Estimates, from a fitted model

# ML-estimated formation enthalpy [eV/atom]; ML-estimated atomic volume [Å³]; ML-estimated modulus of compression [GPa]
ordered Mg₀.₅Zn₀.₅ | -0.12, 17.87, 52
P₄I₂O₅ | -1.19, 22.1, 13
Zr5In3 | -0.42, 22.6, 100
YRhO₃ | -2.50, 11.33, 200
VCr₂ | -0.01, 12.64, 220
SrSb₁₃ | -0.15, 31.2, 38
CsIBr₄ | -0.87, 38.4, 9
La₇S₁₀ | -2.47, 24.8, 78
Pd₆Si | -0.35, 14.49, 180
PrCo₂As₂P | -0.81, 16.78, 100
Yb₅Cl₂₄ | -1.76, 28.8, 13
AlHSe₂ | -0.67, 21.8, 27
La₂Ga | -0.47, 30.5, 43
SbCl3O | -0.99, 25.1, 13
SbSF | -1.20, 20.9, 26
Pr₅Tl₃ | -0.47, 30.7, 47
RbAl₂AgO₄ | -2.51, 14.85, 80
caesium selenide | -1.32, 44.1, 14
Cs₃Na(WO₄)₂ | -2.34, 20.5, 28
SnTiF₆ | -3.07, 14.13, 35
V₂GaO₄ | -2.43, 10.28, 190
Co₂SbHO₅ | -1.43, 10.52, 120
Cs₁₂K₃Ti₂Cl₂₇ | -2.09, 34.4, 13
ZnTePdS6 | -0.26, 21.8, 35